# Machine-learning estimates for possibly hypothetical materials (not first-principles results)

| formula | space group | method | result |
|---|---|---|---|
| antiperovskite Li3HTe | - | ML-DFT-HSE06 | optical permittivity ε_opt 5.34 |
| ordered Mg0.5Cd0.5S | P-4m2 | ML-r2SCAN and r2SCAN+rVV10 | optical permittivity ε_opt 4.55 |
| Ba3MgHfWO9 | P63mc | ML-DFT-HSE06 | optical permittivity ε_opt 3.93 |
| CsNb3O8 | Ia-3 | ML-DFT-HSE06 | optical permittivity ε_opt 4.12 |
| TaO(OH) | Pnma | ML-DFT-r2SCAN | optical permittivity ε_opt 5.23 |
| GdLuGaAlO6 | I41/a | ML-DFT-HSE06 | optical permittivity ε_opt 3.80 |
| CaLa2SnO6 | R3 | ML-DFT-HSE06 | optical permittivity ε_opt 3.88 |
| Ra2LuSbO6 | Fm-3m | ML-DFT-r2SCAN | r2SCAN high-frequency relative permittivity 4.09 |
| La4Si2O7S3 | I41/amd | ML-DFT-r2SCAN | r2SCAN high-frequency relative permittivity 4.79 |
| SrSm2Mn3Nb2O12 | P-1 | ML-DFT-r2SCAN | optical permittivity ε_opt 5.19 |
| K4Mg2OSe3 | Cm | ML-DFT-r2SCAN | r2SCAN high-frequency relative permittivity 3.45 |
| SrCoRuO5 | C2/c | ML-DFT-HSE06 | optical permittivity ε_opt 6.90 |
| Sr3CaV2O8F2 | P-1 | ML-DFT-HSE06 | optical permittivity ε_opt 2.98 |
| CuGa2PN4 | I-42m | ML-DFT-r2SCAN | r2SCAN high-frequency relative permittivity 5.90 |
| FeV2O6 | C2/m | ML-DFT-HSE06 | optical permittivity ε_opt 5.21 |
| CaZn2CdS4O16 | C2/m | ML-DFT-HSE06 | optical permittivity ε_opt 2.70 |
| Cs2NaYCl6 (dicesium sodium yttrium hexachloride) | Fm-3m | ML-DFT-r2SCAN | r2SCAN high-frequency relative permittivity 2.69 |
| CuMgSiO4 | P-1 | ML-r2SCAN+U and HSE06 | optical permittivity ε_opt 3.12 |
| Y2Be2GeO7 | P2/c | ML-DFT-HSE06 | optical permittivity ε_opt 3.37 |
| BaNd2NiO5 | Immm | ML-r2SCAN+U and HSE06 | optical permittivity ε_opt 4.24 |
| As2CCl2 | R-3m | ML-DFT-HSE06 | optical permittivity ε_opt 7.53 |
| K3Bi | P63cm | ML-DFT-HSE06 | optical permittivity ε_opt 6.76 |
| Sr4Sc2Sb2TeO15 | R3 | ML-r2SCANh | optical permittivity ε_opt 3.72 |
| Na2AsS3 | C2/m | ML-DFT-r2SCAN | r2SCAN high-frequency relative permittivity 4.03 |